bcc chromium(110) contact on triclinic In₄Sn₃O₁₂(011̄) by ML-r²SCAN+rVV10 with HSE06 band edges (remark: this method failed a lab check) -> barrier height Φ_Bn -0.7 eV
P42/mnm ZnF2(100) on P42/mnm GeS2(101) by ML-r²SCAN+rVV10 with HSE06 band edges -> valence band offset of the film with respect to the substrate -3.3 eV
Ba₃P₄Pd in No. 71 by ML-DFT (r2SCAN) -> Drude plasma energy ħΩ_p 1.3 eV
Te₂₅.₆Zn₄.₂Zr₃.₅La₁.₈O₆₅ glass by ML-DFT (r2SCAN) (remark: a learned potential made the glass) -> DC dielectric constant 20
amorphous Zr0.9Y0.1O1.42N0.35 on monolayer WS2 by ML-r²SCAN with hybrid band edges (remark: a learned potential made the glass; this method failed a lab check) -> conduction band offset of the insulator with respect to the semiconductor 1.5 eV
monolayer ZrSe2 on Ta(110) by ML-r²SCAN+rVV10 -> W_ad (unrelaxed) 2.3 J/m2
HfAsSe glass (atomic ratio Hf:As:Se = 27:41:32) by ML-DFT (r2SCAN) (remark: a learned potential made the glass) -> DC dielectric constant 18
germanium in No. 225, dilute limit of Rh doping by ML-DFT (r2SCAN) -> E_sol relative to the pure solute element -0.5 eV